Output of a DFT surrogate for possibly hypothetical materials (not calculations)

CuAu(101) on BaO-ended BaSnO3(001) (cubic perovskite structure)
functional: ML-r2SCAN+rVV10 with HSE06 band edges
Schottky barrier to the conduction band: 0.24 eV

monoclinic yttrium silver selenide (YAgSe2) (C2/m), Zr atom occupying an Y lattice site (Zr_{Y}), Δμ at the growth limit of lowest defect ΔHf
functional: ML-r2SCAN with HSE06 band edges
remark: further charges may be stable
defect formation energy with EF halfway between the VBM and CBM: 0.90 eV

cubic MnRb2F6, 300 K
functional: ML-r2SCAN+U+rVV10
isotopically pure κph: 1.16 W m-1 K-1

amorphous Zr79Ti21
functional: ML-DFT-r2SCAN
remark: a learned potential made the glass
density ρ: 6.20 g/cm³

CuAu(101) on Al-ended Ti2AlC(0001) (211 MAX structure)
functional: ML-r2SCAN+rVV10
remark: this method failed a lab check
work of separation: 2.96 J m⁻²

bilayer PtTe
functional: ML-r2SCAN+rVV10
remark: this method failed a lab check
work of separation: 0.712 J m⁻²

triclinic Sm2PTe (P1)
functional: ML-DFT-r2SCAN
electrical resistivity at 300 K: 39.9 uOhm cm

orthorhombic yttrium zinc chloride (YZnCl5) (Aem2)
functional: ML-r2SCAN+rVV10
shear modulus μ: 8.1 GPa

tetragonal barium yttrium niobium oxide (Ba2YNbO6) (I4/m)
functional: ML-DFT-HSE06
estimated energy gap: 4.58 eV

tetragonal Sc2Pd2Ag intermetallic (P4/mbm), neutral Sc vacancy (V_{Sc}), Sc-rich limit
functional: ML-DFT-r2SCAN
defect formation energy: 2.76 eV

triclinic Cd2Nb2MgBaAs2O14 (P-1)
functional: ML-DFT-r2SCAN
incompressibility: 100 GPa

orthorhombic BiMg2O6P (Cmcm)
functional: ML-DFT-r2SCAN
static dielectric constant ε0: 13.0

Mn2SeS (P3m1), interstitial Se
functional: ML-DFT-HSE06
remark: further charges may be stable
donor level (+/0) above Ev: 0.43 eV

tetragonal GaGe6As (I-42m), Ga-on-Ge antisite (Ga_{Ge})
functional: ML-DD-RSH-CAM
remark: further charges may be stable
donor level (+/0) above Ev: 0.01 eV

monoclinic scandium gallium sulfide (ScGaS3) (C2/m)
functional: ML-DFT-HSE06
ΔEf: -1.44 eV/atom

amorphous Sn14Ge27Se59
functional: ML-r2SCAN+rVV10
remark: a learned potential made the glass
ΔEf: -0.24 eV/atom

monoclinic dysprosium chromium oxide (Dy2CrO6) (C2/c), (001) surface plane, from the bulk band edges
functional: ML-DFT-r2SCAN
remark: 4f levels left out
ionization potential (IP): 6.30 eV

SbPd/amorphous SiO2 interface
functional: ML-DFT-r2SCAN
remark: a learned potential made the glass
unrelaxed Wad: 0.04 J m⁻²

rhombohedral francium sodium gallium fluoride (Fr2NaGaF6) (R-3m)
functional: ML-DFT-r2SCAN
ε_inf: 2.32

Ag (I4/mmm), dilute Si solute
functional: ML-DFT-r2SCAN
solution energy relative to the elemental solute: 0.90 eV

MgSe (F-43m), Mg and Se on each other's sites, charge: 0
functional: ML-r2SCAN+rVV10
energy required to interchange two atoms on nearby lattice sites: 8.50 eV

IrV2O7 (I4/mcm), (001) surface
functional: ML-DFT-r2SCAN
work function: 6.95 eV

orthorhombic Cu5Sb4Te5 (Fmmm)
functional: ML-evGW0
estimated energy gap: 0.26 eV

amorphous (BaO)0.31(TiO2)0.27(SiO2)0.22(HfO2)0.2
functional: ML-r2SCAN+rVV10
remark: a learned potential made the glass
density ρ: 5.08 g/cm³

cubic TlSr2Rb2BO7 (P213), O vacancy (V_{O})
functional: ML-DFT-HSE06
remark: further charges may be stable
donor level (+/0) above Ev: 1.28 eV

Mo, dilute limit of W doping
functional: ML-DFT-r2SCAN
solution energy relative to the elemental solute: -0.18 eV

triclinic AgCu7In2Mn14Hf12 (P1)
functional: ML-DFT-r2SCAN
estimated energy gap: 0.00 eV

Al (001) in contact with paratellurite-type TeO2 (101)
functional: ML-r2SCAN+rVV10 with HSE06 band edges
Schottky barrier to the conduction band: 1.50 eV

Lu2Zr2AlN3 (P42/mnm)
functional: ML-DFT-r2SCAN
remark: without LO-TO splitting
highest Γ-point phonon frequency: 592 1/cm

PbSe (111)/rhombohedral Al2O3 (0001) heterojunction
functional: ML-r2SCAN+rVV10 with HSE06 band edges
valence band step from the substrate to the film: 3.32 eV

amorphous Si25Se6S69
functional: ML-r2SCAN+D3
remark: a learned potential made the glass
formation energy E_f: -0.45 eV/atom

α-Ta, dilute limit of Zr doping
functional: ML-DFT-r2SCAN
solution energy relative to the elemental solute: 0.67 eV